Surrogate-model predictions

| Crystal | Theory | Remark | Result |
|---|---|---|---|
| K(110) on NbO(110) (niobium monoxide structure) | ML-estimated r²SCAN+rVV10 | this method has passed no lab check, and failed one on pairs that react | interfacial cleavage energy 0.9 J/m² |
| Pm-3m FeNi3(100) on Pm-3m VIr3(100) | ML-estimated r²SCAN+rVV10 | - | work of separation (WoS) 5.9 J/m² |
| hexagonal ScTe(10-13) grown on hcp Os(10-10) | ML-estimated r²SCAN+rVV10 | - | work of separation (WoS) 3.6 J/m² |
| Fm-3m Au(111) on I-42d CuAlS2(103) | ML-estimated r²SCAN+rVV10 | this method failed a lab check: work of separation | work of separation (WoS) 1.1 J/m² |
| hexagonal TaB2(0001) grown on rhombohedral Bi2Se3(0001) | ML-estimated r²SCAN+rVV10 | this method failed a lab check: work of separation | work of separation (WoS) 2.6 J/m² |